ML estimates for materials that may not exist (not simulated directly)

When a neutral Ti vacancy in TiZr3C4 in Pm-3m (Ti-rich) is calculated with ML-r²SCAN, the formation energy E$_{f}$ is 7.64 eV.
When a stack of two V$_{2}$CTe$_{2}$ monolayers is calculated with ML-r²SCAN+rVV10 (remark: this method failed a lab check), the interlayer separation energy is 0.377 J m⁻².